Rough figures, taken from calculations and perturbed at random.

Using approximate DFT-HSE06, we find that the binding energy (neutral pair from neutral constituents, positive if bound) for the beryllium-oxygen pair (Be_B–O_N) in hexagonal boron nitride is 6.3 eV.
We report the approximate DFT-HSE06 binding energy (Fermi energy at mid-gap, positive if bound) for Al on Si's site next to C on Si's site in α-quartz SiO2 (P3221) as about 0.36 eV.
Applied to the fluorine-fluorine pair (F_i–F_i) in 4H-silicon carbide (remark: the host may rearrange around F_i–F_i(+2)), approximate DFT-HSE06 gives the binding energy (F_i^{+1} + F_i^{+1} → (F_i-F_i)^{+2}, positive if bound) as 1.40 eV.
With approximate DFT-r2SCAN, the rigid work of separation for the Au/a-HfO2 interface (remark: a learned potential made the glass) is 0.46 J m⁻².
This section concerns the fluorine-sulfur pair (F_O–S_O) in zincite (zinc(II) oxide), whose binding energy (neutral pair from neutral constituents, positive if bound) in approximate DFT-HSE06 is about 0.62 eV.
Estimated separation work for the cubic FeNi3(110)/orthorhombic Cu3Sn(100) interface (approximate r²SCAN+rVV10): 3.97 J m⁻².
[approximate DFT-HSE06] The charge-state transition level (-2/0) under the CBM for the tantalum-nitrogen pair (Ta_Hf–N_i) in monoclinic hafnia (remark: Ta_Hf–N_i(-2) can rearrange into a lower defect; Ta_Hf–N_i can rearrange into a lower defect) is about 1.93 eV.
We consider a Σ3(112) grain boundary in Mo with its roomy atom taken out, in a 2-fold cell, for which the approximate LDA (Quantum ESPRESSO, on a learned potential's structure) energy of segregation per defect is -0.15 eV.
When diffusion of silver-site gallium via silver vacancies in elemental silver (Fm-3m, cubic, fcc) is treated with approximate DFT-r2SCAN, the activation energy of diffusion is 0.9 eV.
The approximate DFT-r2SCAN number for the E_b (solute–vacancy, positive = attractive) of diffusion of titanium-site gold via titanium vacancies in titanium (P63/mmc, hexagonal, hcp) is 0.18 eV.
Going by approximate DFT-HSE06, the energy to transfer the dopant from the Si0.5Ge0.5 interior to the interface for the Si0.5Ge0.5/Ge(001) interface containing Cu interstitials (1.55·10¹⁴ at./cm²) (remark: another sort of site lies lower; the alloy is an ordered stand-in) should be 0.0 eV.
The approximate PBE0 result for the binding energy (F_O^{-1} + V_O^{0} → (F_O-V_O)^{-1}, positive if bound) of the fluorine-vacancy pair (F_O–V_O) in α-quartz silicon dioxide (P3221, trigonal) is about 0.4 eV.
The table lists the approximate DFT-HSE06 energy to transfer the dopant from the Si0.75Ge0.25 interior to the interface for S in place of Ge or Si at the interface of Si on Si0.75Ge0.25(001) (1.66×10¹⁴ per cm²) (remark: the alloy is an ordered stand-in) as 0.03 eV.
